Task: estimate the ML-DFT (r2SCAN) result for SrNiGa3 in I4mm.
Answer: predicted band gap 0.00 eV

Task: estimate the ML-r2SCAN+U result for Rb3Cr10O30 in C2/m.
Answer: predicted band gap 0.74 eV